Within ML-r²SCAN+rVV10, LaIn3Cl5F [P-1] is found to have a valence-band hole effective mass of 1.35 m_e. Nb(110) on CaCO3(10−14) (calcite structure) was studied in ML-r²SCAN+rVV10 (remark: this method failed a lab check), where its W_sep equals 0.89 J/m^2. the SrxPb1−xTiO3 (x = 0.5)/CaxPb1−xSnO3 (x = 0.5) heterojunction, (001) orientation, at the in-plane lattice constant of SrZr0.75Ge0.25O3 was studied in an ML model of a dielectric-dependent hybrid + spin-orbit coupling (remark: this method failed a lab check), where its conduction band lineup (Ca0.5Pb0.5SnO3 measured from Sr0.5Pb0.5TiO3) equals 0.42 eV. Within ML-r²SCAN, MgSe2O7 [P-1] (at 300 K) is found to have a lattice contribution to thermal conductivity in the isotopically pure limit of 1.71 W/m·K. Sc2Pt2Si [No. 15] was studied in ML-r²SCAN+rVV10, where its incompressibility equals 147 GPa. Within ML-r²SCAN+rVV10 with HSE06 band edges, the cubic Au (111)/orthorhombic Sc2Te3 (001) contact (remark: this method failed a lab check) is found to have a Schottky barrier height for electrons of 0.24 eV. Within ML-r²SCAN+rVV10, 2L-AuAgCl4 (remark: this method failed a lab check) is found to have a work of separation W_sep of 0.233 J/m^2. Within ML-r²SCAN with HSE06 band edges, a missing oxygen atom (VO) in Sr2CaZr3O9 [No. 123] (growth conditions most conducive to defect formation) (remark: further charges may be stable) is found to have a formation energy ΔEf with the Fermi level at the center of the bandgap of -2.00 eV. Within ML-r²SCAN+rVV10 with HSE06 band edges, the orthorhombic Cu2SnTe3 (101)/trigonal AgScSe2 (10-12) contact (remark: this method failed a lab check) is found to have a Schottky barrier height for electrons of 0.70 eV. Within ML-r²SCAN+rVV10 with HSE06 band edges, the rhombohedral PdCoO2 (0001)/trigonal AlPO4 (0001) contact (remark: this method failed a lab check) is found to have a Schottky barrier height for electrons of 3.12 eV. ordered Ba1.5Ca0.5AgF5 [No. 4] was studied in ML-r²SCAN, where its static dielectric constant ε0 equals 11.5. CsCdI3 (caesium cadmium triiodide) [No. 194] was studied in ML-HSE, where its predicted band-gap energy equals 3.14 eV. the amorphous Hf0.6Sc0.4O1.1N0.47/ML MoS2 heterojunction was studied in ML-r²SCAN with hybrid band edges (remark: a learned potential made the glass; this method failed a lab check), where its conduction band offset (CBO, Hf0.6Sc0.4O1.1N0.47 relative to MoS2) equals 2.08 eV. Within ML-r²SCAN, PbTi2O6 [No. 60] is found to have a shear modulus μ of 72 GPa. A missing indium atom (VIn) in Mg4MnIn3Ag3Te11 [No. 2] (growth conditions most conducive to defect formation) was studied in ML-r²SCAN+rVV10 with HSE06 band edges (remark: further charges may be stable), where its formation energy ΔEf with the Fermi level at the center of the bandgap equals 1.83 eV. Within ML-r²SCAN+rVV10 with HSE06 band edges, Pmmm KAuO2(010) on C2/c LuNbO4(010) is found to have a valence band lineup (KAuO2 measured from LuNbO4) of 3.82 eV. tetragonal BiOF (001) on a cubic PbSe (110) substrate was studied in ML-r²SCAN+rVV10 with HSE06 band edges, where its valence band lineup (BiOF measured from PbSe) equals -3.20 eV. Within ML-r²SCAN, the (4 2 -1) surface of Ni3Rh4Ir [No. 12] is found to have a vacuum work function of 5.02 eV. Within ML-r²SCAN, ScMnNi4 [F-43m] is found to have a predicted band-gap energy of 0.00 eV. Within ML-r²SCAN+rVV10, 2L-TaSiTe3 (remark: this method failed a lab check) is found to have a work of separation W_sep of 0.321 J/m^2. Within ML-r²SCAN with HSE06's shift, a-Ge15Sb16Se53Te16 (remark: a learned potential made the glass; this method failed a lab check) is found to have a predicted optical band gap (Tauc) of 1.30 eV. Al(001) on LaB6(111) (calcium hexaboride structure) was studied in ML-r²SCAN+rVV10 (remark: this method failed a lab check), where its W_sep equals 1.50 J/m^2. Within ML-r²SCAN, the a-SiO2/a-HfO2 heterostructure with a ternary oxide interlayer of 50 cation% Ce and 50 cation% Ga (remark: a learned potential made the glass; this method failed a lab check; the HfO2 is largely crystalline) is found to have a ΔVt of -0.279 V. Within ML-HSE, FeGe4P4 [No. 1] is found to have a predicted band-gap energy of 1.68 eV.